Estimated by a model fitted to DFT

B27-TiB(001)/cubic PbS(110) stack; estimated r2SCAN+rVV10 (remark: this method failed a lab check: work of separation); work of separation 2.42 J/m²
cubic Mg2Ge(110)/rhombohedral CaCN2(01-12) stack; estimated r2SCAN+rVV10; work of separation 0.65 J/m²
Cmmm BiTi8O7(010) on P4/nmm TaMoN(001); estimated r2SCAN+rVV10; work of separation 1.99 J/m²
tetragonal W2B(001)/orthorhombic CaTiO3(010) stack; estimated r2SCAN+rVV10 (remark: this method failed a lab check: work of separation); work of separation 3.81 J/m²
P6/mmm YCo5(11-21) on Pm-3m CoAl(100); estimated r2SCAN+rVV10; work of separation 4.83 J/m²
perovskite NdScO3(001)/cubic MgAl2O4(110) stack; estimated r2SCAN+rVV10; work of separation 2.8 J/m²
Pm-3m TbHg(110) on Fm-3m LaN(100); estimated r2SCAN+rVV10 (remark: this method failed a lab check: work of separation); work of separation 1.55 J/m²
body-centered tetragonal In(110)/tetragonal SrWO4(001) stack; estimated r2SCAN+rVV10 (remark: this method failed a lab check: work of separation); work of separation 0.38 J/m²
tetragonal FeNi(100)/monoclinic NbSb2(10-1) stack; estimated r2SCAN+rVV10; work of separation 2.36 J/m²
orthorhombic TiGe2(111)/hexagonal Tc(0001) stack; estimated r2SCAN+rVV10; work of separation 3.33 J/m²
Cmmm Ta5B6(010) on Fd-3m C(110); estimated r2SCAN+rVV10 (remark: this method failed a lab check: work of separation); work of separation 5 J/m²
P63/mmc Hf(10-11) on P-31m Ta2N(11-2-1); estimated r2SCAN+rVV10; work of separation 5.29 J/m²
orthorhombic Cu2GeTe3(121)/tetragonal Ta5Si3(110) stack; estimated r2SCAN+rVV10; work of separation 3.1 J/m²
hexagonal TiB2(0001)/trigonal Ti3O(10-10) stack; estimated r2SCAN+rVV10; work of separation 5.12 J/m²
R-3m KLuS2(0001) on Pmn21 Cu2HgSiSe4(010); estimated r2SCAN+rVV10; work of separation 0.38 J/m²
Fm-3m Co2MnSi(110) on Pm-3m BaZrO3(100); estimated r2SCAN+rVV10 (remark: this method failed a lab check: work of separation); work of separation 1.14 J/m²
D03 LaMg3(100)/monoclinic ScTaO4(110) stack; estimated r2SCAN+rVV10 (remark: this method failed a lab check: work of separation); work of separation 1.44 J/m²
fcc Pt(111)/tetragonal Mo2B(101) stack; estimated r2SCAN+rVV10; work of separation 5.07 J/m²
tetragonal Ba2HfS4(110)/orthorhombic Ba2ZnSb2(110) stack; estimated r2SCAN+rVV10; work of separation 0.69 J/m²
AgMg(110) coating on Ca-terminated CaTiO3(010); estimated r2SCAN+rVV10 (remark: this method failed a lab check: a work of adhesion's change between two substrates); work of separation 0.95 J/m²
Cmc21 MoP2(010) on Cmcm LaRh(010); estimated r2SCAN+rVV10; work of separation 2.37 J/m²
rock-salt PaAs(100)/monoclinic HfTe3(001) stack; estimated r2SCAN+rVV10; work of separation 1.1 J/m²
L10 NbIr(110)/fcc Ag(100) stack; estimated r2SCAN+rVV10; work of separation 3.03 J/m²
orthorhombic PdSe2(001)/sulvanite-type Cu3TaTe4(100) stack; estimated r2SCAN+rVV10; work of separation 0.6 J/m²
Pnma IrGe(011) on P-6m2 ZrTe(10-10); estimated r2SCAN+rVV10; work of separation 0.77 J/m²
α-V2C(110)/cubic ThN(100) stack; estimated r2SCAN+rVV10; work of separation 3.17 J/m²
orthorhombic Nb2B3(010)/pyrite-type PdSb2(110) stack; estimated r2SCAN+rVV10; work of separation 3.28 J/m²
hexagonal Ta5N6(10-10)/C15 YNi2(110) stack; estimated r2SCAN+rVV10; work of separation 3.83 J/m²
Fm-3m LiBr(110) on Pmc21 InGaN2(100) [wurtzite (11-20)]; estimated r2SCAN+rVV10; work of separation 0.61 J/m²
R-3m Sb(01-15) on Pbcn V2C(010); estimated r2SCAN+rVV10; work of separation 2.62 J/m²
bcc W(110)/cubic TiRu(111) stack; estimated r2SCAN+rVV10; work of separation 4.96 J/m²
hexagonal GaN(11-20)/pyroxene-type BiGaO3(010) stack; estimated r2SCAN+rVV10; work of separation 0.73 J/m²